Machine-learning estimates, not calculations

* bixbyite Sc2O3, S_O-V_O pair carrying total charge +2: ML-HSE06 migration barrier 1.92 eV